Surrogate-model predictions

| compound | space group | case | functional | result |
|---|---|---|---|---|
| c-In2O3 | - | In vacancy adjacent to substitutional C on the O site (V_{In}–C_{O}) | ML-estimated HSE06 | binding energy (positive if they attract) (C_O(+2) + v_In(0) → C_O–v_In(+2)) 6.47 eV |
| cubic diamond (C) | - | substitutional Te adjacent to substitutional As (Te_{C}–As_{C}) | surrogate HSE06 | binding energy (positive if they attract) (between neutral defects) 0.99 eV |
| 2H-MoS2 | P63/mmc | substitutional Zr on the Mo site adjacent to substitutional N on the S site (Zr_{Mo}–N_{S}) | estimated HSE06 | binding energy (positive if they attract) (N_S(0) + Zr_Mo(-2) + h⁺ → N_S–Zr_Mo(-1)) 0.62 eV |
| cubic BAs | F-43m | Be on B's site next to Mg on B's site | ML-HSE06 | binding energy (positive if they attract) (Be_B(-1) + Mg_B(-1) + h⁺ → Be_B–Mg_B(-1)) 0.01 eV |
| ordered Hf0.5Zr0.5O2 | Pc | substitutional Mn on the Hf site adjacent to substitutional Be on the Zr site (Mn_{Hf}–Be_{Zr}), alloy in an ordered configuration | ML-predicted HSE06 | binding energy (positive if they attract) (between neutral defects) 0.85 eV |
| α-Al2O3 | - | substitutional S on the O site adjacent to substitutional As on the O site (S_{O}–As_{O}) | ML-predicted HSE06 | binding energy (positive if they attract) (As_O(+2) + S_O(+1) → As_O–S_O(+3)) 1.77 eV |
| rutile GeO2 | P42/mnm | Ca on Ge's site next to F on O's site | ML-estimated HSE06 | binding energy (positive if they attract) (Ca_Ge(0) + F_O(+1) → Ca_Ge–F_O(+1)) 0.98 eV |
| w-AlN | - | substitutional Re on the Al site adjacent to substitutional Mn on the Al site (Re_{Al}–Mn_{Al}) | ML-HSE06 | binding energy (positive if they attract) (Fermi level at the valence band's top) -1.92 eV |
| c-Si | - | interstitial Mn atom adjacent to substitutional As (Mn_{i}–As_{Si}) | surrogate HSE06 | binding energy (positive if they attract) (As_Si(+1) + Mn_i(0) → As_Si–Mn_i(+1)) 0.08 eV |
| wurtzite BeO | P63mc | C on O's site next to interstitial Cu | surrogate HSE06 | binding energy (positive if they attract) (C_O(-1) + Cu_i(+1) → C_O–Cu_i(0)) 2.94 eV |
| zinc-blende Si0.5Ge0.5 | - | interstitial vanadium atom adjacent to an interstitial F atom, alloy in an ordered configuration | ML-predicted HSE06 | binding energy (positive if they attract) (F_i(-1) + vanadium_i(+2) → F_i–vanadium_i(+1)) 1.06 eV |
| ZB GaAs | - | substitutional Ti on the Ga site adjacent to substitutional In on the Ga site (Ti_{Ga}–In_{Ga}) | surrogate HSE06 | binding energy (positive if they attract) (Fermi level at mid-gap) 0.02 eV |
| 3C-SiC | - | substitutional Mo on the C site adjacent to C on the Si site (Mo_{C}–C_{Si}) | ML-estimated HSE06 | binding energy (positive if they attract) (between neutral defects) 2.25 eV |
| monoclinic ZrO2 | - | interstitial N atom adjacent to substitutional Li on the Zr site (N_{i}–Li_{Zr}) | estimated HSE06 | binding energy (positive if they attract) (between neutral defects) 4.8 eV |
| A-La2O3 | - | interstitial H atom adjacent to substitutional Zn on the La site (H_{i}–Zn_{La}) | ML-HSE06 | binding energy (positive if they attract) (Zn_La(+1) + H_i(+1) → Zn_La–H_i(+2)) 0.62 eV |
| tetragonal SrTiO3 | I4/mcm | Lu on Sr's site next to interstitial Cl | estimated HSE06 | binding energy (positive if they attract) (Fermi level at the host's own trapped hole's level) 0.04 eV |
| InGaZnO4 | P2/m | In vacancy adjacent to substitutional Be on the Zn site (V_{In}–Be_{Zn}), alloy in an ordered configuration | ML-HSE06 | binding energy (positive if they attract) (between neutral defects) 0.18 eV |
| cubic Sc2O3 | Ia-3 | substitutional Sr on the Sc site adjacent to substitutional Ga on the Sc site (Sr_{Sc}–Ga_{Sc}) | estimated HSE06 | binding energy (positive if they attract) (Ga_Sc(0) + Sr_Sc(+1) → Ga_Sc–Sr_Sc(+1)) 0.8 eV |
| rutile TiO2 | P42/mnm | interstitial H atom adjacent to substitutional As on the O site (H_{i}–As_{O}) | estimated HSE06 | binding energy (positive if they attract) (As_O(+1) + H_i(+1) → As_O–H_i(+2)) 0.34 eV |
| diamond-cubic Ge | Fd-3m | In on Ge's site next to Se on Ge's site | surrogate HSE06 | binding energy (positive if they attract) (between neutral defects) 1.86 eV |
| sphalerite (ZnS) | - | defect pair of a B-for-Zn substitution and a La-for-Zn substitution | surrogate HSE06 | binding energy (positive if they attract) (B_Zn(+1) + La_Zn(+1) → B_Zn–La_Zn(+2)) -0.03 eV |
| beta-Si3N4 | - | interstitial Na atom adjacent to Si on the N site (Na_{i}–Si_{N}) | ML-predicted HSE06 | binding energy (positive if they attract) (Fermi level at the conduction band's bottom) 0.62 eV |
| wurtzite GaN | P63mc | interstitial Cl next to interstitial F | surrogate HSE06 | binding energy (positive if they attract) (Cl_i(-1) + F_i(-1) → Cl_i–F_i(-2)) 0.31 eV |
| zinc-blende GaSb | - | interstitial Na atom adjacent to substitutional Re on the Ga site (Na_{i}–Re_{Ga}) | ML-estimated HSE06 | binding energy (positive if they attract) (Re_Ga(+1) + Na_i(+1) → Re_Ga–Na_i(+2)) -0.08 eV |